compound, space group, system, method, remark, result
Ga2Sn3Pb3Au4, P-3c1, "Ga migration by the vacancy mechanism, charge: -2, path: the easiest", ML-r2SCAN+rVV10 on a learned potential's paths, -, migration energy barrier 1.0 eV
ordered Na2Sn3PdSe0.5S4.5, #164, -, ML-r2SCAN+rVV10, -, estimated energy band gap 0.0 eV
"amorphous B2O3-SiO2-CaO (30.4 mol% SiO2 and 24.6 mol% CaO, balance B2O3)", -, -, ML-r2SCAN+rVV10, a learned potential made the glass, density ρ 2.3 g/cc
MgIn4As4Te, R3m, -, ML-r2SCAN+rVV10, -, formation enthalpy -0.5 eV atom⁻¹
VPd2/GaN (10-10) Schottky junction, -, -, ML-r2SCAN, -, interface energy 1.4 J/m^2
Ba3Zn6Si4TeO20, C2/m, -, ML-r2SCAN, without LO-TO splitting, highest-frequency Γ mode without LO–TO splitting 1038 cm⁻¹
ordered Mg0.25Cd0.75Te0.75S0.25, #4, -, ML-HSE06+D3, -, estimated energy band gap 2.1 eV
Tb12Ce18O5 (terbium cerium oxide), #105, -, ML-r2SCAN, 4f levels left out, estimated energy band gap 0.0 eV
SrRu2Te5 (strontium ruthenium telluride), #31, "(010)-oriented surface, from the bulk band edges", ML-HSE06, -, ionization potential 4.0 eV
Ge0.1875Si0.8125/Sn0.125Ge0.875 interface on a (001) Si0.15625Ge0.84375 substrate, -, -, ML-HSE06 + SOC, this method failed a lab check, conduction-band edge of Ge0.875Sn0.125 above that of Si0.8125Ge0.1875 0.5 eV
CsNaHfCl6 (cesium sodium hafnium chloride), #163, -, ML-r2SCAN+rVV10, -, m_e* 13 m_0
NaInTe2 (sodium indium telluride), #166, -, ML-r2SCAN and r2SCAN+rVV10, -, static k value 19
CuSe2/Ga2AsP (001) Schottky junction, -, -, ML-r2SCAN with HSE06 band edges, this method failed a lab check, barrier height Φ_Bn 1.2 eV
HfO2 with a VPt metal gate, -, -, ML-r2SCAN, a learned potential made the glass, unrelaxed W_ad 3.0 J/m^2
Y6Ge5Te2S2, #187, -, ML-HSE06, -, estimated energy band gap 0.0 eV
Ag2Sr2O3 (silver strontium oxide), #141, -, ML-HSE06, -, estimated energy band gap 2.8 eV